Compound	Symmetry	System	Theory	Ionization potential [eV]
S6TeTh2	No. 124	(110) facet	ML-r²SCAN+rVV10	5.76
CoSe4Zn3	No. 115	(101) facet	ML-DFT-r2SCAN	5.74
Al4GeSb2Te	No. 121	(100) facet	ML-r²SCAN+rVV10	5.04
C6H5ClN2O2	No. 2	(21-1) facet	ML-r²SCAN+rVV10	5.90
Sn(TeO3)2	P21/c	(100) surface	ML-r²SCAN+rVV10	7.04
MoNa2S4	No. 227	(100) facet	ML-DFT-r2SCAN	6.18
H6LiRb2Y	No. 225	(110) facet	ML-DFT-r2SCAN	5.19
Cu3KSe2	No. 164	(01-13) facet	ML-r²SCAN+rVV10	4.33
Tl4CaTe3	I4/mcm	(100) surface	ML-r²SCAN+rVV10	4.39
YLaS3	Pnma	(121) surface	ML-DFT-r2SCAN	5.90
SbAl	Pbcn	(001) surface	ML-r²SCAN+D4	5.16
cubic double perovskite strontium zinc tungstate	-	(110) facet	ML-r²SCAN+rVV10	6.08
Gd2Th2TeO10	R-3m	(01-15) surface	ML-DFT-r2SCAN	6.08
In2NbO6V	No. 9	(010) facet	ML-DFT-r2SCAN	4.97
Cs2CuGaLi2S4	No. 72	(001) facet	ML-DFT-r2SCAN	1.79
Zn2Cu3H9I6N3Cl3	P-1	(001) surface	ML-DFT-r2SCAN	5.25
BSbSe3	No. 62	(001) facet	ML-r²SCAN+rVV10	5.52
AlFeS2Se	No. 3	(11-1) facet	ML-r²SCAN+rVV10	6.17
ordered Cs0.5K0.5ZnAs	No. 164	(0001) facet	ML-r²SCAN+rVV10	1.22
O7Pb3Ti2	No. 36	(100) facet	ML-r²SCAN+rVV10	5.13
S6SnTe2	No. 12	(100) facet	ML-DFT-r2SCAN	6.05
O6PbPtSc2	No. 148	(10-14) facet	ML-r²SCAN+U	5.40
ordered GaAs0.5P0.5	No. 115	(112) facet	ML-DFT-r2SCAN	5.35
AlGaO3	No. 148	(0001) facet	ML-DFT-r2SCAN	6.77
AgI	Fm-3m	(100) surface	ML-DFT-r2SCAN	5.44
Hf3La2O7S2	No. 36	(100) facet	ML-DFT-r2SCAN	6.55
BiC2CsO6	No. 2	(1-10) facet	ML-r²SCAN+rVV10	5.81
GeMn2O5	No. 2	(001) facet	ML-DFT-r2SCAN	6.16
AuO4Sr2Y	No. 123	(101) facet	ML-DFT-r2SCAN	4.02
BaGeTe4V2	No. 40	(110) facet	ML-r²SCAN+rVV10	4.60
La4Sn3O12	R-3	(0001) surface	ML-DFT-r2SCAN	5.30
(CH8N5)(C4N5)	P21	(20-1) surface	ML-r²SCAN+rVV10	6.31